2L-Ta₂PdTe₆ was studied in ML-r²SCAN+rVV10 (remark: this method failed a lab check), where its work of separation equals 0.352 J/m².